Learned estimates of DFT results for materials that may not exist (not first-principles results).

formula; symmetry; system; functional; remark; result
interface of KTaO₃ with SrZr₀.₅Hf₀.₅O₃, strained to BaSnO₃ (001); -; -; an ML model of a dielectric-dependent hybrid with spin–orbit coupling; this method failed a lab check; hole barrier from the first layer into the second 0.5 eV
La-Ir-Sn compound La₂Ir₂Sn; No. 15; (113̄) surface; ML-r²SCAN; -; surface energy 1.0 J/m2
Ag₄Lu₄O₃S₃Se₂; No. 8; -; ML-r²SCAN; -; hole mass 0.8 m_e
Mg-Pd-Au compound Mg₂PdAu₂; No. 71; -; ML-r²SCAN; -; phonon-limited resistivity at 300 K 7 μΩ cm
TaMo₄Rh₃O₁₄ (tantalum molybdenum rhodium oxide); No. 10; -; ML-r2SCAN+U; without LO-TO splitting; top optical phonon 762 cm-1
double perovskite CaO₆Sr₂W; No. 14; Co-for-Ca substitution; ML-HSE06; further charges may be stable; transition level above valence band (+1/0) 1.8 eV
CaCeP₂ (calcium cerium phosphide); No. 141; -; ML-r2SCAN and HSE06; -; electronic permittivity 13
C₉GeSi₈ (213̄0) surface; No. 157; -; ML-r²SCAN; -; surface energy 3.1 J/m2
Ba₂TiO₄(001) contacted by Cs(110), coincidence cell 2; -; -; ML-r2SCAN+rVV10 with HSE06 band edges; this method failed a lab check; electron barrier 1.6 eV
I4/mmm Na2HgO2(110) on F-43m GaN(110); -; -; ML-r2SCAN+rVV10 with HSE06 band edges; -; valence offset (film less substrate) -1.3 eV
Hf₂TiN (hafnium titanium nitride); No. 71; -; ML-PBEsol with spin–orbit coupling; -; phonon-limited resistivity at 300 K 28 μΩ cm
BiOI; P4/nmm; -; ML-r2SCAN and r2SCAN+rVV10; -; electronic permittivity 7.1
ordered Cs₀.₅Rb₀.₅GaCl₄ (0001) surface; No. 148; -; ML-r2SCAN+rVV10; -; surface energy 0.1 J/m2
BiTaO₄ (bismuth tantalum oxide); No. 8; (010) surface; ML-r²SCAN; -; surface energy 0.9 J/m2
a-Y₀.₆Ga₀.₄O₁.₅–GaN interface; -; -; ML-r2SCAN with hybrid band edges; "a learned potential made the glass; this method failed a lab check"; electron barrier 1.1 eV
I₆Li₂O₁₈Pt; No. 143; C-for-O substitution; ML-r2SCAN with HSE06 band edges; further charges may be stable; transition level above valence band (0/-1) 2.9 eV